formula; method; remark; density [g/cm³]
a-Zr0.67Si0.33Ox; ML-r2SCAN+rVV10; a learned potential made the glass; 4.41
a-Si0.83Ba0.09B0.08Ox; ML-r2SCAN+rVV10; a learned potential made the glass; 2.56
amorphous Zr36Mo26Ta21Nb17 oxide; ML-r2SCAN+rVV10; a learned potential made the glass; 5.58
a-Zr0.79Ta0.21Ox; ML-r2SCAN+rVV10; a learned potential made the glass; 6.16
a-In0.5Se0.34Si0.16; ML-r2SCAN+rVV10; a learned potential made the glass; 5.55
amorphous Ta89Ti11 oxide; ML-r2SCAN+rVV10; a learned potential made the glass; 7.19
amorphous hafnium silicon aluminum oxynitride (Hf0.39Si0.38Al0.23O0.754N0.754); ML-r2SCAN+rVV10; a learned potential made the glass; 6.06
a-Co0.58B0.42; ML-r2SCAN; a learned potential made the glass; 7.65
a-SiTeOx (Si:Te = 85:15); ML-r2SCAN+rVV10; a learned potential made the glass; 2.77
a-Zn0.42Sn0.33Ga0.25O1.46; ML-r2SCAN+rVV10; a learned potential made the glass; 5.96
a-Te0.45Ge0.2Se0.2In0.15; ML-r2SCAN+rVV10; a learned potential made the glass; 5.39
a-Ge0.46Te0.36Sb0.12Si0.06; ML-r2SCAN+rVV10; a learned potential made the glass; 5.37
amorphous Te89Ge11 oxide; ML-r2SCAN+rVV10; a learned potential made the glass; 5.49
a-Se0.59As0.35S0.06; ML-r2SCAN+rVV10; a learned potential made the glass; 4.28
amorphous Ba51Hf49 oxide; ML-r2SCAN+rVV10; a learned potential made the glass; 6.92
a-P0.51Se0.3Te0.19; ML-r2SCAN+rVV10; a learned potential made the glass; 3.93
a-Se0.39In0.3As0.16Zr0.15; ML-r2SCAN+rVV10; a learned potential made the glass; 5.64
a-Se0.6Ge0.31Sb0.09; ML-r2SCAN+rVV10; a learned potential made the glass; 4.59
amorphous tungsten zirconium oxynitride (W0.51Zr0.49O1.127N0.922); ML-r2SCAN+rVV10; a learned potential made the glass; 6.97
a-Mo0.6N0.33Ti0.07; ML-r2SCAN; a learned potential made the glass; 8.60
a-Lu0.46La0.31Hf0.12Al0.11O1.56; ML-r2SCAN+rVV10; a learned potential made the glass; 7.71
a-Hf0.61Ta0.26Zr0.09Al0.04O2.11; ML-r2SCAN+rVV10; a learned potential made the glass; 8.55
amorphous Fe0.52Co0.29Hf0.19 alloy; ML-r2SCAN; a learned potential made the glass; 9.97
a-W0.36In0.27Ge0.26Te0.11; ML-r2SCAN+rVV10; a learned potential made the glass; 10.11